Properties predicted by machine learning for known or invented materials (not calculations)

| crystal | space group | method | result |
|---|---|---|---|
| tetragonal Pt27Ni14Co7 | I4/mmm | ML-r2SCAN | ε2^inter(1.25 eV) 41 |
| rhombohedral In2Ag4BaTe | R-3m | ML-r2SCAN | colour parameter L* 79 |
| trigonal Hf8Ti3Mg | P-3m1 | ML-r2SCAN | shear-wave speed cs 2.2 km/s |
| LaRuAl6 | P4/mmm | ML-r2SCAN | ε2^inter(2 eV) 18 |
| Ca2TeO5 | C2 | ML-r2SCAN | total IR intensity 5074 km/mol |
| monoclinic B6H4N2O | P21/c | ML-r²SCAN+rVV10 | c-axis electron effective mass 2.4 mₑ |
| orthorhombic InIO2F2 | Cmcm | ML-r²SCAN+rVV10 shifted to the HSE06 gap | RI at 589 nm (along c) 1.9 |
| orthorhombic Ga5Pd3La2 | Ibam | ML-r2SCAN | crystal density 8.0 g cm⁻³ |
| tetragonal ZnC2 | I4122 | ML-r2SCAN | F_vib(200 K) 89 meV/atom |
| trigonal PtTl3Li11O9 | P-3m1 | ML-r2SCAN | R (below Eg) 0.14 |
| Ca3PbPd4F16 | Cm | ML-HSE06 | birefringence Δn 0.12 |
| Fe6Al2O | Imm2 | ML-r2SCAN | logarithmic derivative of the magnetic moment with respect to volume 0.7 |